compound	theory	interface energy [J/m²]
PtCoO₂/c-BN (001)	ML-r2SCAN meta-GGA	-1.7
Ca₅Au₃/GaN (101̄0)	ML-r2SCAN meta-GGA	0.5
IrSn/BAs (001)	ML-r2SCAN meta-GGA	0.8
ScB₂/InGaP₂ (110)	ML-r2SCAN meta-GGA	0.8
Rh₂Ge/AlGaAs₂ (110)	ML-r2SCAN meta-GGA	0.6
RhSi/AlAs (001)	ML-r2SCAN meta-GGA	1.3
V3Sb on 4H-SiC(000-1)	ML-r2SCAN meta-GGA	1.8
Mo3Ge on F-terminated diamond(111)	ML-r2SCAN meta-GGA	-3.3
Pt₂Ge/SiGe (110)	ML-r2SCAN meta-GGA	-0.2
VNi₃/Ga₂AsP (001)	ML-r2SCAN meta-GGA	0.8
RuAl on InAs(001)	ML-r2SCAN meta-GGA	1.0
PtSn₂/CdTe (001)	ML-r2SCAN meta-GGA	0.6
Pt2Si on GaSb(001)	ML-r2SCAN meta-GGA	0.5
CuTe on Si(111)	ML-r2SCAN meta-GGA	0.3
YSi on InAlP2(110)	ML-r2SCAN meta-GGA	-0.4
PtTe2 on AlGaN2(0001)	ML-r2SCAN meta-GGA	1.4
Au₃In/AlGaAs₂ (110)	ML-r2SCAN meta-GGA	0.5
YC2 on β-Ga2O3(001)	ML-r2SCAN meta-GGA	-1.9
Gd₃Si₅/GaAs (110)	ML-r2SCAN meta-GGA	-0.2
VIr3 on GaSb(001)	ML-r2SCAN meta-GGA	1.0
Pd3Pb on ZnO(000-1)	ML-r2SCAN meta-GGA	1.1
ErPt3 on Si(001)	ML-r2SCAN meta-GGA	-0.3
Y₃Au₂/CdS (101̄0)	ML-r2SCAN meta-GGA	-2.3
TiB/Ge (110)	ML-r2SCAN meta-GGA	1.2
VP on Si(001), with segregated Zn	ML-r2SCAN meta-GGA	1.5
Rh₂Si/GaP (100)	ML-r2SCAN meta-GGA	0.9
RuZn3 on AlSb(110)	ML-r2SCAN meta-GGA	0.8
TaPt₂/α-Ga₂O₃ (0001)	ML-r2SCAN meta-GGA	1.3
IrGe/CdSe (0001)	ML-r2SCAN meta-GGA	1.0
Na/BAs (001)	ML-r2SCAN meta-GGA	-0.6
FeAl/AlGaAs₂ (001)	ML-r2SCAN meta-GGA	1.1
Be4B on Si(111), with segregated Ag	ML-r2SCAN meta-GGA	1.2